Values estimated by a neural network for real and hypothetical materials (not simulated directly)

ML-DFT (r2SCAN) gives a neutral vacant scandium site in ZrScN2 [P4/mmm] (Sc-rich) a formation energy E_f of 4.2 eV.
ML-r2SCAN+rVV10 gives non-crystalline Lu0.5Si0.35Al0.15Ox (remark: a learned potential made the glass) a ΔE_form of -3.4 eV atom⁻¹.
ML-DFT (r2SCAN) gives a neutral vacant nitrogen site in Sr3AsN [P63/mmc] (N-rich) a formation energy E_f of 2.8 eV.
ML-DFT (r2SCAN) predicts that non-crystalline S0.59Se0.21Nb0.2 (remark: a learned potential made the glass) has a zero-frequency dielectric constant of 11.
ML-DFT (r2SCAN) gives the (011) surface of Ba2SnSe3F2 [Pnma] an ionization potential (IP) of 5.0 eV.
ML-r2SCAN+rVV10 with HSE06 band edges gives Fd-3m ZnAl2O4(100) on Fm-3m KCl(100) a VBM of ZnAl2O4 relative to KCl of 0.2 eV.
ML-DFT (r2SCAN) predicts that amorphous Hf35Al35Zr20Si10 oxynitride with 10% N (remark: a learned potential made the glass) has a zero-frequency dielectric constant of 15.
ML-RPBE predicts that UCo2Ge2(001) surface [P4/nmm] has a RPBE ΔE_ads(*O) of -1.5 eV.
ML-DFT (r2SCAN) gives a Hf3Ca/a-ZrO2 stack, with 4.5 O/nm² at the interface (remark: a learned potential made the glass) an unrelaxed work of separation of 3.8 J m-2.
ML-r2SCAN+rVV10 gives Be(0001) on C-ended MoC(0001) (tungsten carbide structure) (remark: this method failed a lab check) an interface separation energy of 5.5 J m-2.
ML-DFT (r2SCAN) predicts that Rb3NaZn2F8 [P-3m1] has an average electron effective mass of 0.6 m_0.
ML-DFT (r2SCAN) gives NaPt2S3 [P-3m1] a bulk modulus K of 40 GPa.
ML-r2SCAN+rVV10 with HSE06 band edges gives the Os(10-10)/ML GaS junction (remark: this method failed a lab check) a φBn of 0.9 eV.
ML-DFT (r2SCAN) gives Zr2W3Co4(10-11) surface [P-3m1] an E_surf of 2.6 J m-2.
ML-r2SCAN+rVV10 gives amorphous Si36Li30Al19Ba15 oxide (remark: a learned potential made the glass) a Young's modulus of 67 GPa.
ML-DFT (r2SCAN) predicts that the (101) surface of Al2MoO6 [P42/mnm] (from the bulk band edges) has an ionization potential (IP) of 7.0 eV.
ML-HSE06+D3 gives PdCdZn(SH)S2Cl [P21/m] an estimated bandgap energy of 2.0 eV.
ML-DFT (r2SCAN) predicts that AlGaGe(0001) surface [P-3m1] has an E_surf of 0.5 J m-2.
ML-r2SCAN+rVV10 predicts that B6H16Cl2N2Pd [Cc] has an average electron effective mass of 6 m_0.
ML-r2SCAN on a learned potential's paths predicts that interstitial titanium (Ti_i) diffusion in TiCuGe [F-43m] (path: the easiest) has a migration energy ΔEm of 0.8 eV.
ML-r2SCAN+rVV10 predicts that non-crystalline GeSiOx (Ge:Si = 97:3) (remark: a learned potential made the glass) has a volumetric mass density of 3.5 g/cm^3.
ML-DFT (r2SCAN) gives Y5Pd4 [Pnma] a bulk modulus K of 77 GPa.
ML-DFT (r2SCAN) gives ScCuMn [P-62m] (remark: without LO-TO splitting) a highest Γ-point phonon frequency of 258 cm⁻¹.
ML-r2SCAN+rVV10 with HSE06 band edges gives Ir(001) on top of rhombohedral oxyfluoride-structured YOF(0001) a φBn of 4.0 eV.
ML-r2SCAN with HSE06 band edges predicts that a vacant mercury site in AgHg2InS4 [Pmn21] (optimal growth conditions for forming the defect) (remark: further charges may be stable) has a defect formation enthalpy with the Fermi energy at midgap of 1.7 eV.
ML-DFT (r2SCAN) gives InGaAs2(001) covered by Zr2Pd an interface energy of -0.5 J m-2.
ML-HSE06+SOC gives the AlAs0.0625Sb0.9375–In0.625Ga0.375As heterointerface on a (001) InAs0.1875P0.8125 substrate (remark: this method failed a lab check) a CBM of In0.625Ga0.375As relative to AlAs0.0625Sb0.9375 of -1.0 eV.
ML-DFT (r2SCAN) predicts that CdInAsTe(010) surface [Pmn21] has an ionization potential (IP) of 5.2 eV.
ML-DFT (r2SCAN) gives a neutral O vacancy in Bi2O2Te [R-3] (O-rich) a formation energy E_f of 3.0 eV.
ML-r2SCAN+rVV10 gives BaMnSe2 [P21/c] (remark: without LO-TO splitting) a highest Γ-point phonon frequency of 238 cm⁻¹.
ML-r2SCAN+rVV10 predicts that non-crystalline Zn0.57Ge0.26In0.12Hf0.05Ox (remark: a learned potential made the glass) has a volumetric mass density of 5.7 g/cm^3.
ML-DFT (r2SCAN) predicts that Ag3Ni3TeO8 [C2/m] has a plasma frequency of 1.5 eV.